Estimates, from a fitted model

For each compound: ML-estimated linear thermal expansion coefficient [10⁻⁶/K]; ML-estimated thermal conductivity κ [W/(m K)]; ML-estimated melting point [kelvins]; ML-estimated modulus of elasticity [GPa]; ML-estimated Debye temperature [K]
Zn₀.₂Cu₁.₈ 16.3 219 1273 137 340
Al₂.₀₁SiO₄.₂₁F₁.₇₉H₀.₄₃ 7.6 7.3 1505 248 800
Sr₄.₉La₀.₁As₃O₁₂F 13.3 1.84 1910 93 387
Fe2Si2PbO8 6.5 2.96 1427 115 424
CrNO₄ 17.1 4.15 896 74 415
CsCl0.8I0.2 48.5 0.75 912 22.0 157
Eu0.276Ba0.024Mn4Sb12 16.0 3.55 982 83 240
CuCo2CeS4 12.6 1.96 1411 101 330
Ho15S22 11.5 2.20 1971 98 286
Li₃Rb(MoO₄)₂ 25.5 2.05 1048 39.7 301
Er₄HfSn₃O₁₄ 8.3 1.78 2260 235 476
Cu₂SmTaO₆ 8.5 2.22 1857 164 384
CaSnAl₂S₆ 11.2 1.36 1218 49.6 292
Hf₀.₈₉Ta₀.₁₁C₀.₉₄ 7.2 29.2 3931 457 548
Al₄Si₃Pb₃O₁₈ 4.8 4.25 1478 143 449
beryllium arsenide 11.1 16.2 1766 130 495